Approximate values from a learned model for possibly hypothetical materials (not calculations).

Compound  Space group  Case  Method  Remark  Result
Ca4AlNbO8  P21/c  (102) surface, from the bulk band edges  ML-HSE06 hybrid DFT  -  ionization potential 6.1 eV
rhombohedral Al2N9ZnZr6  R3m  neutral V_Al, Al-rich conditions  ML-r2SCAN meta-GGA  -  formation energy 1.6 eV
monoclinic AlCuLa2S5  Pm  -  ML-r2SCAN meta-GGA  -  hole mass 1.0 m_e
Au(001)–AlN(10−10) interface  -  -  ML-r²SCAN+rVV10 with HSE06 band edges  -  electron barrier 3.4 eV
Ca2GeO4(100) covered by InGaP2(112) [zincblende (110)]  -  -  ML-r²SCAN+rVV10  this method failed a lab check  work of separation 0.6 J/m²
Sb2Te2Se(0001) on SrTiO3(110)  -  -  ML-r²SCAN+rVV10 with HSE06 band edges  -  valence offset (film less substrate) 2.3 eV
monoclinic Au2CoFeO4(1 0 0) surface  P2/m  from the bulk band edges  ML-r²SCAN+U  -  ionization potential 5.1 eV
glassy Sc2O3-SiO2-Al2O3-Ta2O5 (molar ratio 24.2:48.5:23.5:3.8)  -  -  an ML model of a learned potential  -  density 3.2 g/cm³